Estimated by a model fitted to DFT

crystal; space group; system; theory; result
m-zirconium oxide; -; As at the O position next to W at the Zr position; ML-predicted hybrid DFT (HSE06); binding energy Eb for As_{O}^{•••••} + W_{Zr}^{••} ⇌ (As_{O}–W_{Zr})^{•••••••} (energy cost of separating the pair) -1.3 eV
4H-carborundum; No. 186; Si vacancy next to a Cl interstitial; ML-predicted hybrid DFT (HSE06); binding energy Eb for EF at the VBM (energy cost of separating the pair) 3.17 eV
zinc-blende GaAs; F-43m; F on As's site next to La on Ga's site; ML-hybrid DFT (HSE06); binding energy Eb for F_{As}^{••} + La_{Ga}^{×} ⇌ (F_{As}–La_{Ga})^{••} (energy cost of separating the pair) 1.05 eV
bixbyite In2O3; Ia-3; Sn on In's site next to interstitial Mn; ML-predicted hybrid DFT (HSE06); binding energy Eb for neutral defects (energy cost of separating the pair) -0.01 eV
diamond cubic elemental silicon; No. 227; substitutional Te atom next to a K interstitial; estimated hybrid DFT (HSE06); binding energy Eb for EF at the CBM (energy cost of separating the pair) 0.41 eV
A-lanthanum(III) oxide; -; In at the La position next to the La vacancy; surrogate hybrid DFT (HSE06); binding energy Eb for In_{La}^{×} + V_{La}′ ⇌ (In_{La}–V_{La})′ (energy cost of separating the pair) 0.46 eV
monoclinic gallia; -; Br at the O position next to C at the O position; ML-hybrid DFT (HSE06); binding energy Eb for neutral defects (energy cost of separating the pair) 0.93 eV
wurtzite GaN; P63mc; Ca on Ga's site next to Zr on Ga's site; surrogate hybrid DFT (HSE06); binding energy Eb for neutral defects (energy cost of separating the pair) 3.27 eV
InGaZnO4; P2/m; P on Ga's site next to P on Ga's site, an ordered alloy; ML-estimated hybrid DFT (HSE06); binding energy Eb for P_{Ga}^{×} + P_{Ga}^{••} ⇌ (P_{Ga}–P_{Ga})^{••} (energy cost of separating the pair) 0.82 eV
rutile (titania); -; Cl at the O position next to a Cl interstitial; ML-estimated hybrid DFT (HSE06); binding energy Eb for Cl_{O}^{•} + Cl_{i}^{•} ⇌ (Cl_{O}–Cl_{i})^{••} (energy cost of separating the pair) 0.08 eV
HfO2; Pca21; W on Hf's site next to a vacancy of O; ML-estimated hybrid DFT (HSE06); binding energy Eb for W_{Hf}^{×} + V_{O}^{×} ⇌ (W_{Hf}–V_{O})^{×} (energy cost of separating the pair) 0.81 eV
zinc-blende indium(III) phosphide; No. 216; Fe at the In position next to the P vacancy; surrogate hybrid DFT (HSE06); binding energy Eb for EF at midgap (energy cost of separating the pair) 0.81 eV